Surrogate-model predictions for possibly hypothetical materials (not simulated directly):

With ML-DFT (r2SCAN), we obtain for Ca$_2$BiGaO$_6$ in P2$_1$/c an estimated fundamental gap including spin–orbit effects of 1.8 eV.